Machine-learning estimates, not calculations

At the ML-estimated r²SCAN+rVV10 level, cubic CdTe(110) on a γ-AgI(110) substrate shows a work of separation per unit area of 0.57 J/m^2.
According to ML-estimated r²SCAN+rVV10, tetragonal MoO2(100) on an orthorhombic Cu2SnTe3(101) substrate has a work of separation per unit area of 0.55 J/m^2.
At the ML-estimated r²SCAN+rVV10 level, orthorhombic Sr3Sn2O7(100) on a half-Heusler LiAlSi(100) substrate shows a work of separation per unit area of 2.07 J/m^2.
According to ML-estimated r²SCAN+rVV10, the K(110)/A-type sesquioxide-structured La2O3(0001) interface (remark: this method failed a lab check: a work of adhesion's change between two substrates) has an interface separation energy of 0.38 J/m^2.
At the ML-estimated r²SCAN+rVV10 level, the Ce(001)/tugarinovite-structured MoO2(−101) interface (remark: this method has passed no lab check, and failed one on pairs that react) shows an interface separation energy of 3.57 J/m^2.
According to ML-estimated r²SCAN+rVV10, P63/mmc Ti2GaN(0001) on Fm-3m ThN(100) has a work of separation per unit area of 2.33 J/m^2.
At the ML-estimated r²SCAN+rVV10 level, Ru(0001) on AlN(10−10) (wurtzite structure) (remark: this method failed its lab check) shows an interface separation energy of 2.7 J/m^2.
According to ML-estimated r²SCAN+rVV10, cubic TmMg(110) on a trigonal BaMg2Bi2(0001) substrate (remark: this method failed a lab check: work of separation) has a work of separation per unit area of 1.3 J/m^2.
At the ML-estimated r²SCAN+rVV10 level, F-43m GaP(110) on P-4m2 AlInP2(112) [zincblende (110)] shows a work of separation per unit area of 2 J/m^2.
At the ML-estimated r²SCAN+rVV10 level, NiAl(110) on MoB(112) (α-MoB structure) (remark: this method has passed no lab check, and failed one on pairs that react) shows an interface separation energy of 3.49 J/m^2.
At the ML-estimated r²SCAN+rVV10 level, Cmcm InI(001) on F-43m AlAs(110) shows a work of separation per unit area of 0.52 J/m^2.
According to ML-estimated r²SCAN+rVV10, Fm-3m Xe(100) on P63mc BeO(10-10) has a work of separation per unit area of 0.17 J/m^2.
At the ML-estimated r²SCAN+rVV10 level, tetragonal NbPd3(112) on a hcp Lu(10-10) substrate shows a work of separation per unit area of 3.75 J/m^2.
According to ML-estimated r²SCAN+rVV10, tetragonal V3B2(100) on a tetragonal SnO2(110) substrate (remark: this method failed a lab check: work of separation) has a work of separation per unit area of 2.74 J/m^2.
At the ML-estimated r²SCAN+rVV10 level, Pnnm PtGe2(010) on I4/m CsAgO(110) (remark: this method failed a lab check: work of separation) shows a work of separation per unit area of 0.54 J/m^2.
At the ML-estimated r²SCAN+rVV10 level, P-3m1 Ag2F(10-10) on P4/mbm Ta3B2(111) shows a work of separation per unit area of 3.49 J/m^2.
According to ML-estimated r²SCAN+rVV10, tetragonal MgF2(101) on a hexagonal SrAgP(10-10) substrate has a work of separation per unit area of 0.38 J/m^2.
According to ML-estimated r²SCAN+rVV10, hexagonal YGa2(0001) on a tetragonal SrCu2O2(100) substrate (remark: this method failed a lab check: work of separation) has a work of separation per unit area of 2.11 J/m^2.
According to ML-estimated r²SCAN+rVV10, orthorhombic Cu3Ge(001) on a bcc Cs(110) substrate has a work of separation per unit area of 1.01 J/m^2.
According to ML-estimated r²SCAN+rVV10, 4H-CdBr2(0001) on a hexagonal InN(10-10) substrate has a work of separation per unit area of 0.35 J/m^2.
At the ML-estimated r²SCAN+rVV10 level, CuAu(101) on ZrO2(001) (baddeleyite structure) (remark: this method failed a lab check: a work of adhesion's change between two substrates) shows an interface separation energy of 1.05 J/m^2.
At the ML-estimated r²SCAN+rVV10 level, hexagonal TaS2(0001) on a monoclinic ScAl3N4(010) [wurtzite (11-20)] substrate (remark: this method failed a lab check: work of separation) shows a work of separation per unit area of 0.66 J/m^2.
According to ML-estimated r²SCAN+rVV10, tetragonal ZrH2(101) on an AlB2-type YSi2(10-11) substrate has a work of separation per unit area of 1.69 J/m^2.
According to ML-estimated r²SCAN+rVV10, monoclinic CuAl(001) on a 2H-AgAlO2(10-10) substrate (remark: this method failed a lab check: work of separation) has a work of separation per unit area of 1.81 J/m^2.
According to ML-estimated r²SCAN+rVV10, Imm2 Cu2GeTe3(101) on R-3m Bi2Se3(0001) (remark: this method failed a lab check: work of separation) has a work of separation per unit area of 0.44 J/m^2.
At the ML-estimated r²SCAN+rVV10 level, cubic LuRh2(110) on a cubic SrMg(110) substrate shows a work of separation per unit area of 2.69 J/m^2.
According to ML-estimated r²SCAN+rVV10, cubic Ba3SnO(110) on a tetragonal TiAl3(112) substrate has a work of separation per unit area of 0.94 J/m^2.
According to ML-estimated r²SCAN+rVV10, cubic YIr2(111) on a tetragonal GeO2(100) substrate (remark: this method failed a lab check: work of separation) has a work of separation per unit area of 2.3 J/m^2.
According to ML-estimated r²SCAN+rVV10, Pnma Nb2C(100) on P63/mmc Co(0001) has a work of separation per unit area of 3.27 J/m^2.
At the ML-estimated r²SCAN+rVV10 level, cubic MgAl2O4(110) on a cubic SrTiO3(100) substrate shows a work of separation per unit area of 1.65 J/m^2.
At the ML-estimated r²SCAN+rVV10 level, cubic DyH2(111) on a TiSi2(010) [Fddd] substrate shows a work of separation per unit area of 1.89 J/m^2.
At the ML-estimated r²SCAN+rVV10 level, orthorhombic HfSi(001) on a rhombohedral RbSmO2(0001) substrate (remark: this method failed a lab check: work of separation) shows a work of separation per unit area of 0.3 J/m^2.